Rough figures, taken from calculations and perturbed at random.

With exchange and correlation described by approximate r2SCAN meta-GGA, the metastable (0/-) thermodynamic transition level above the valence band edge for the complex formed by C substituting for N and P substituting for Si (CN–PSi) in sinoite (disilicon dinitride oxide) is about 5.01 eV.
System: Al on La's site next to F on O's site in hexagonal La2O3 (P-3m1) (remark: a level of F_O(0) may be missing); functional: approximate HSE06 hybrid DFT; association energy (positive means attraction) for neutral pair from neutral constituents: 1.0 eV.
What does approximate HSE06 hybrid DFT give for the (+/0) thermodynamic transition level below the conduction band edge of the complex formed by Y substituting for Ca and the F vacancy (YCa–VF) in fluorite calcium difluoride? 1.51 eV.
Approximate HSE06 hybrid DFT | the complex formed by F substituting for O and an O interstitial (F(O)–O(i)) in ordered Hf0.5Zr0.5O2 (Pc, ordered alloy) (remark: the host may rearrange around F_O–O_i(+2); the host may rearrange around F_O–O_i(+1)) | (2+/+) thermodynamic transition level above the valence band edge | 0.4 eV
